* Y2Zn2O5 (Pc): ML-r2SCAN electronic part of the relative permittivity at the r²SCAN level 4.0
* In2GePdSeS3 (P-1): ML-r2SCAN ion-clamped dielectric constant 9
* Ga3AlSe4 (P63mc): ML-r2SCAN electronic part of the relative permittivity at the r²SCAN level 6.5
* K2Al2V9Cd4Te16 (Pnnm, No. 58): ML-r2SCAN ion-clamped dielectric constant 10
* BaSrCaB2O6 (C222, No. 21): ML-r2SCAN ion-clamped dielectric constant 3.1
* K4AuOBr (Cmcm, No. 63): ML-r2SCAN ion-clamped dielectric constant 3.4
* CsYW2O8 (C2/c): ML-r2SCAN and HSE06 ion-clamped dielectric constant 3.9
* CaAl4P4Se (R3m, No. 160): ML-r2SCAN electronic part of the relative permittivity at the r²SCAN level 6.9